Properties predicted by machine learning (not calculations)

We ran ML-r²SCAN on BrCa<sub>2</sub>O<sub>4</sub>V (Pbcm) and found that its m<sub>h</sub>* (DOS) is 4.2 mₑ.
When Zn6As2Se3 (I-4m2) is calculated with ML-r2SCAN+rVV10, the modulus of elasticity is 83 GPa.
When a Pb (110) (Fm-3m)/ZnF<sub>2</sub> (110) (P4<sub>2</sub>/mnm) stack is calculated with ML-r2SCAN+rVV10 with HSE06 band edges (remark: this method failed a lab check), the hole Schottky barrier is 5.43 eV.
When nickel tin palladium oxide (Ni<sub>2</sub>SnPdO<sub>6</sub>) (R3) is calculated with ML-r2SCAN+U, the elastic constant C<sub>12</sub> is 149 GPa.
We ran ML-r²SCAN on intermetallic NbFe<sub>2</sub>Rh<sub>3</sub> (P4/nmm) and found that its predicted E<sub>g</sub> (with SOC) is 0.00 eV.
We ran ML-r2SCAN+rVV10 on Cs2BeTe2 (Ibam) and found that its calculated density is 4.56 g/cc.
When calcium rhodium platinum arsenide (Ca<sub>2</sub>Rh<sub>3</sub>PtAs<sub>4</sub>) (P-4m2) is calculated with ML-r²SCAN, the −ε<sub>1</sub>/ε<sub>2</sub> at 633 nm is 0.44.
When mercury vanadium oxide (HgV<sub>2</sub>O<sub>6</sub>) (Ccce) is calculated with ML-r2SCAN+rVV10, the elastic constant C<sub>11</sub> is 127 GPa.
When intermetallic Sc<sub>5</sub>PdPt<sub>4</sub> (P4/mmm) is calculated with ML-r²SCAN, the D(E<sub>F</sub>) is 0.537 per eV per atom.
We ran ML-r2SCAN+rVV10 on PbSn2Br6 (Pna21) and found that its predicted smallest direct gap is 2.83 eV.
We ran ML-r²SCAN on V2ZnPt (Cmmm) and found that its Poisson coefficient is 0.288.
When RbMgAlF6 (Imma) is calculated with ML-r2SCAN shifted to the HSE06 gap, the optical birefringence (λ → ∞) is 0.0033.